Machine-learning estimates, not calculations

P-6m2 InSe(0001) on R-3m MgAl2Se4(0001); surrogate r2SCAN+rVV10; work of separation 0.2 J/m²
P4/mbm Ta$_3$B$_2$(100) with an Im$\bar{3}$m K(110) overlayer; surrogate r2SCAN+rVV10; work of separation 0.9 J/m²
Fm$\bar{3}$m CaF$_2$(111) with a P6$_3$/mcm Hf$_5$Al$_3$N(0001) overlayer; surrogate r2SCAN+rVV10 (remark: this method failed a lab check: work of separation); work of separation 1.2 J/m²
R$\bar{3}$m NaRhO$_2$(0001) with a Pmmn CuTe(001) overlayer; surrogate r2SCAN+rVV10 (remark: this method failed a lab check: work of separation); work of separation 0.6 J/m²